However they are worded, all statements below give machine-learned estimates of the named method's results, not calculations or measurements. Some random noise has been added.

Note on S on the Ge sublattice at the interface that Ge(110) forms with NiSi2 (fluorite type) (remark: an idealized interface): dopant segregation energy (best interface site relative to the semiconductor interior, negative if the interface is preferred) with ML-predicted r2SCAN is -2.01 eV.
The ML-predicted r2SCAN best-site segregation energy for Mo at an interstitial site at the buried interface of Pt2Si-covered SiGe(001) (remark: an idealized interface) is about -0.3 eV.
The dopant segregation energy obtained with ML-predicted r2SCAN for C at an interstitial site at the Si(001) face beneath a layer of amorphous Sn0.6Zn0.4O1.6 (remark: an idealized interface; a learned potential made the glass) is -0.5 eV.
Density functional theory with ML-predicted r2SCAN puts the segregation energy per atom (most stable interface position minus a position inside the semiconductor) for substitutional Ga at the interface of Si(110) with an overlayer of ScSn2 (remark: an idealized interface) at -1.1 eV.
For substitutional Sb on the Ge site in the interfacial region of HfSi2/Ge(001) (remark: an idealized interface), the dopant segregation energy (positive if the dopant prefers the semiconductor interior to every interface site) at the ML-predicted r2SCAN level of theory is about -1.2 eV.
If you need the interfacial dopant segregation energy for a single Mo interstitial placed at the Ni3Sn4 (relaxed from COD 2106093)-on-Si(111) interface (remark: an idealized interface), ML-predicted r2SCAN gives -2.8 eV.
In the case of the C interstitial located at the SiGe(110)/NbSi2 boundary (remark: an idealized interface), the segregation energy per atom (most stable interface position minus a position inside the semiconductor) from ML-predicted r2SCAN is -1.3 eV.
For the segregation energy (energy change on moving the dopant from inside the semiconductor to its most stable interface site) of a single N interstitial placed at the ScGe-on-SiGe(110) interface (remark: an idealized interface), ML-predicted r2SCAN yields -2.4 eV.
For the Be-on-Ge substitution where Mo2N meets Ge(001) (remark: an idealized interface), the ML-predicted r2SCAN segregation energy (dopant energy at the best interface site minus that inside the semiconductor) is -0.4 eV.
With exchange and correlation described by ML-predicted r2SCAN, the best-site segregation energy (interface minus semiconductor interior) for Sn on a host lattice site placed at the Bi-on-Si(111) interface (remark: an idealized interface) is about -0.8 eV.
Result for interstitial Co sitting between the ReSi film and the Si(111) surface (remark: an idealized interface), ML-predicted r2SCAN level, segregation energy (dopant energy at the best interface site minus that inside the semiconductor): about -1.89 eV.
At the ML-predicted r2SCAN level, the segregation energy (minimum dopant energy over interface sites minus its energy within the semiconductor) for a single Bi atom replacing Si where ScGa meets SiGe(110) (remark: an idealized interface) is about -1.49 eV.
Q: What is the ML-predicted r2SCAN dopant segregation energy for an interstitial S atom at an interface site in the amorphous Al2Hf2O7/Si(001) stack (remark: an idealized interface; a learned potential made the glass)? A: -2.6 eV.
We report the ML-predicted r2SCAN segregation energy (minimum dopant energy over interface sites minus its energy within the semiconductor) for the Hf2Ga3/Ge(111) heterointerface hosting Se on the Ge sublattice (remark: an idealized interface) as -3.16 eV.
The table lists the ML-predicted r2SCAN best-site segregation energy (interface minus semiconductor interior) for alpha-FeSi2 on Ge(001) with one B atom in place of a host Ge atom at the interface (remark: an idealized interface) as about -1.38 eV.
Evaluating the minimum segregation energy (interface minus semiconductor interior, at the most favourable site) for B at an interstitial site at the buried interface of Y5Ge3 (Mn5Si3 type)-covered Si(001) (remark: an idealized interface) with ML-predicted r2SCAN gives -3.73 eV.
